These calculated values have been blurred a little, so none is exact

[approximate HSE06] 4H-SiC, (P_Si–F_C) defect complex: binding energy (positive means attraction) for neutral defects = 1.99 eV
[approximate HSE06] monoclinic ZrO2 in P2_1/c, (F_O–Al_Zr) defect complex (remark: the host may rearrange around Al_Zr(+1)): binding energy (positive means attraction) for Fermi level at the host's own trapped hole's level = -0.37 eV
[approximate HSE06] baddeleyite-type HfO2, (V_O–La_Hf) defect complex: binding energy (positive means attraction) for Fermi level at the conduction band minimum = 0.11 eV
[approximate HSE06] α-Al2O3 in R-3c, Zn on Al's site next to Zr on Al's site: binding energy (positive means attraction) for Zn_Al⁻¹ + Zr_Al⁺¹ → (Zn_Al–Zr_Al)⁰ = 0.83 eV
[approximate HSE06] beta-Ga2O3, (S_O–Hf_Ga) defect complex (remark: Hf_Ga–S_O(+5) may not be converged; the host may rearrange around Hf_Ga–S_O(+5); S_O(+4) may not be converged; the host may rearrange around S_O(+4)): binding energy (positive means attraction) for Fermi level at the host's own trapped hole's level = -1.83 eV
[approximate HSE06] Si, (C_i–Sb_Si) defect complex: (0/+1) donor level above the valence band = 0.09 eV